Surrogate-model predictions

formula	functional	remark	result
film of γ′-Cu3Al (001) on orthorhombic Ca3VN3 (100)	ML-estimated r²SCAN+rVV10	this method failed a lab check: work of separation	work per unit area to separate the interface into two free surfaces 1.16 J m-2
film of orthorhombic CaAg (010) on rock-salt LaBi (100)	ML-estimated r²SCAN+rVV10	-	work per unit area to separate the interface into two free surfaces 0.9 J m-2
film of bcc Na (110) on cubic ZnGa2O4 (110)	ML-estimated r²SCAN+rVV10	this method failed a lab check: work of separation	work per unit area to separate the interface into two free surfaces 1.61 J m-2
film of TaN (10-10) [P-62m] on monoclinic ScTaO4 (010)	ML-estimated r²SCAN+rVV10	this method failed a lab check: work of separation	work per unit area to separate the interface into two free surfaces 2.75 J m-2
P6322 Ni3N(0001) on Fd-3m TiW(111) [bcc (111)]	ML-estimated r²SCAN+rVV10	-	work per unit area to separate the interface into two free surfaces 5.89 J m-2
film of cubic HfW2 (110) on B2 ErMg (110)	ML-estimated r²SCAN+rVV10	-	work per unit area to separate the interface into two free surfaces 3.74 J m-2
film of 1T'-MoTe2 (001) on rhombohedral RbYS2 (0001)	ML-estimated r²SCAN+rVV10	this method failed a lab check: work of separation	work per unit area to separate the interface into two free surfaces 0.27 J m-2
film of fcc Al (111) on orthorhombic Cu3Sn (100)	ML-estimated r²SCAN+rVV10	-	work per unit area to separate the interface into two free surfaces 2.34 J m-2
R-3m SrSn2As2(0001) on Cmc21 BaZnF4(110)	ML-estimated r²SCAN+rVV10	this method failed a lab check: work of separation	work per unit area to separate the interface into two free surfaces 0.32 J m-2
P63/mmc Zn(10-10) on P63/mmc K3Bi(0001)	ML-estimated r²SCAN+rVV10	this method failed a lab check: work of separation	work per unit area to separate the interface into two free surfaces 0.6 J m-2
film of hexagonal Hf5Si3 (10-11) on cubic Co2MnSi (110)	ML-estimated r²SCAN+rVV10	-	work per unit area to separate the interface into two free surfaces 3.5 J m-2
film of tetragonal V3B2 (100) on tetragonal ZnSiAs2 (101)	ML-estimated r²SCAN+rVV10	this method failed a lab check: work of separation	work per unit area to separate the interface into two free surfaces 2.68 J m-2
film of chalcopyrite MgGeAs2 (110) on rhombohedral Al2O3 (0001)	ML-estimated r²SCAN+rVV10	-	work per unit area to separate the interface into two free surfaces 1.02 J m-2
Pm-3m CoGa(110) on Pnnm OsP2(010)	ML-estimated r²SCAN+rVV10	this method failed a lab check: work of separation	work per unit area to separate the interface into two free surfaces 2.87 J m-2
PtSi (111)–Pd (111) interface	ML-estimated r²SCAN+rVV10	this method has passed no lab check, and failed one on pairs that react	reversible work per unit area to separate the interface into two free surfaces 3.51 J m-2
film of hexagonal SrAg5 (10-10) on orthorhombic Co2Si (101)	ML-estimated r²SCAN+rVV10	-	work per unit area to separate the interface into two free surfaces 2.36 J m-2
film of tetragonal Ta5Ge3 (110) on fcc Pt (111)	ML-estimated r²SCAN+rVV10	-	work per unit area to separate the interface into two free surfaces 5.22 J m-2
film of cubic ScSe (100) on rhombohedral CdCN2 (11-20)	ML-estimated r²SCAN+rVV10	this method failed a lab check: work of separation	work per unit area to separate the interface into two free surfaces 1.04 J m-2
film of orthorhombic PtGe2 (110) on trigonal ZrTe2 (0001)	ML-estimated r²SCAN+rVV10	-	work per unit area to separate the interface into two free surfaces 0.38 J m-2
film of orthorhombic VB (010) on hexagonal BaNiO3 (11-20)	ML-estimated r²SCAN+rVV10	this method failed a lab check: work of separation	work per unit area to separate the interface into two free surfaces 3.35 J m-2
film of Heusler Co2MnSn (110) on pyrite-type PdAs2 (110)	ML-estimated r²SCAN+rVV10	-	work per unit area to separate the interface into two free surfaces 2.71 J m-2
film of stannite Cu2CdGeTe4 (001) on cubic CaTe (100)	ML-estimated r²SCAN+rVV10	-	work per unit area to separate the interface into two free surfaces 0.62 J m-2
film of orthorhombic FeP2 (010) on orthorhombic PbBr2 (001)	ML-estimated r²SCAN+rVV10	-	work per unit area to separate the interface into two free surfaces 0.33 J m-2
film of rock-salt NdSb (100) on trigonal SiO2 (01-11)	ML-estimated r²SCAN+rVV10	this method failed a lab check: work of separation	work per unit area to separate the interface into two free surfaces 1.36 J m-2
film of tetragonal WSi2 (110) on rock-salt KF (100)	ML-estimated r²SCAN+rVV10	this method failed a lab check: work of separation	work per unit area to separate the interface into two free surfaces 0.51 J m-2
film of hexagonal Ta2GaC (0001) on cubic Si (100)	ML-estimated r²SCAN+rVV10	this method failed a lab check: work of separation	work per unit area to separate the interface into two free surfaces 3.89 J m-2
film of orthorhombic BiTi8O7 (010) on anti-ThCr2Si2-type Gd2BiO2 (001)	ML-estimated r²SCAN+rVV10	-	work per unit area to separate the interface into two free surfaces 2.91 J m-2
film of hexagonal Hf (10-10) on B27-TiB (101)	ML-estimated r²SCAN+rVV10	-	work per unit area to separate the interface into two free surfaces 5.07 J m-2
film of hexagonal AlB2 (0001) on β-Ba2TiO4 (010)	ML-estimated r²SCAN+rVV10	this method failed a lab check: work of separation	work per unit area to separate the interface into two free surfaces 0.93 J m-2
film of tetragonal Ba2Nb5O9 (001) on zinc-blende BeTe (100)	ML-estimated r²SCAN+rVV10	this method failed a lab check: work of separation	work per unit area to separate the interface into two free surfaces 1.87 J m-2
I4/mmm TiAl3(101) on Pm-3m ScPt(110)	ML-estimated r²SCAN+rVV10	-	work per unit area to separate the interface into two free surfaces 2.98 J m-2
film of orthorhombic V3B4 (110) on cubic PbS (100)	ML-estimated r²SCAN+rVV10	this method failed a lab check: work of separation	work per unit area to separate the interface into two free surfaces 1.71 J m-2